Source of all values: a machine-learned model estimating the named method's output, not calculations or measurements. Some random noise has been added.

The short answer is that the surrogate r2SCAN segregation energy (best interface site versus semiconductor bulk, negative values favour pile-up) for a single Ga atom replacing Ge placed at the Ti3Au (relaxed from COD 1510314)-on-Ge(110) interface (remark: an idealized interface) is about -1.0 eV.
Note that the surrogate r2SCAN interface segregation energy (referenced to the dopant inside the semiconductor, negative if the best interface site attracts it) for one Ta atom in an interstitial position at an interface site in the Ti3Pt5/Si(111) stack (remark: an idealized interface) is -2.5 eV.
As for an interstitial Cu atom at the interface of SiGe(110) with an overlayer of Zn (hcp) (remark: an idealized interface), the segregation energy with surrogate r2SCAN comes out at about -2.1 eV.
In surrogate r2SCAN, the segregation energy (best interface site versus semiconductor bulk, negative values favour pile-up) associated with N on a host lattice site at the buried interface of Ir-covered Si(111) (remark: an idealized interface) is about -2.3 eV.
Entry for interstitial Ta at the junction of Ir and Si(001) (remark: an idealized interface): surrogate r2SCAN segregation energy (energy change on moving the dopant from inside the semiconductor to its most stable interface site) = about -1.92 eV.
With the surrogate r2SCAN functional, the segregation energy (dopant energy at the best interface site minus that inside the semiconductor) for the Ta interstitial at the interface of Si(001) with an overlayer of amorphous HfTiO4 (remark: an idealized interface; a learned potential made the glass) works out to -0.5 eV.
Note on an extra Co atom between lattice sites at the interface of Gd3Si5 (AlB2 type with ordered vacancies) on Si(110) (remark: an idealized interface): segregation energy per dopant atom with surrogate r2SCAN is -1.99 eV.
Method: surrogate r2SCAN; property: segregation energy per dopant atom; structure: the B_i defect in the interfacial region of HfC (rock salt)/SiGe(001) (remark: an idealized interface); value: about -3.7 eV.
In this work, the dopant segregation energy (positive if the dopant prefers the semiconductor interior to every interface site) for the Te_Si substitutional defect where ErAu (relaxed from COD 1510124) meets Si(111) (remark: an idealized interface) at the surrogate r2SCAN level is -1.6 eV.
For Te on the Si sublattice at the Ir/Si(110) interface (remark: an idealized interface), the surrogate r2SCAN interface segregation energy is -1.5 eV.
Going by surrogate r2SCAN, the segregation energy (minimum dopant energy over interface sites minus its energy within the semiconductor) for a single B interstitial at the plane of contact between Ni3Si (Cu3Au type) and Ge(110) (remark: an idealized interface) should be -2.8 eV.
